However they are worded, all statements below give machine-learned estimates of the named method's results, not calculations or measurements. Some random noise has been added.

Next is the first-neighbour pair formed by a substitutional Ni atom and a single Au atom replacing Ge in germanium (remark: all defects neutral), where estimated HSE06 puts the pairwise binding energy at 0.5 eV.
We consider the 1NN complex of W on the Si sublattice with an extra Cu atom between lattice sites in silicon, for which the estimated HSE06 neutral-pair binding energy is 1.31 eV.
Q: What is the estimated HSE06 trapping energy (energy released when the neutral cluster binds one more neutral interstitial) for a single W interstitial trapped by the vacancy-centred Sb3V cluster in Ge (Fd-3m)? A: 1.7 eV.
For the complex formed when the Fe interstitial joins a single Se2V defect in germanium, the estimated HSE06 capture energy (drop in energy on adding one neutral interstitial to the neutral cluster) is about 2.4 eV.
With estimated HSE06, the neutral binding energy (referenced to the two isolated neutral defects, positive if pairing is favoured) for a defect pair in Ge (Fd-3m) with one Zn atom in place of a host Ge atom next to Sr at a site normally held by Ge is 1.5 eV.
The value we adopt for the estimated HSE06 association energy (energy released on pairing, with all species neutral) of Mg occupying one Ge site adjacent to one Ni atom in place of a host Si atom in SiGe, ordered as zinc blende (the real alloy is random) is about 1.08 eV.
Estimated trap binding energy (last interstitial only, all species neutral, positive if trapped) for the Mn_i defect added to a monovacancy with four B substituted in its first shell in germanium (estimated HSE06): 3.4 eV.
Result for an interstitial Ag atom as a nearest neighbour of substitutional H on the Ge site in SiGe, estimated HSE06 level, pair dissociation energy (energy needed to split the neutral pair into isolated neutral defects): 3.2 eV.
The estimated HSE06 value of the sequential binding energy (energy with which the preformed neutral cluster holds one further neutral interstitial) for Ni at an interstitial site trapped by a complex of one vacancy and three Al on adjoining lattice sites in germanium is 2.51 eV.
Going by estimated HSE06, the pair dissociation energy (energy needed to split the neutral pair into isolated neutral defects) for one Pt atom in an interstitial position directly beside one Ag atom in place of a host Si atom in SiGe, ordered as zinc blende (the real alloy is random) should be 1.4 eV.
The short answer is that the estimated HSE06 defect-pair binding energy for a complex of the N_Si substitutional defect and substitutional Sc on the Si site at nearest-neighbour separation in SiGe (remark: all defects neutral) is about 1.06 eV.
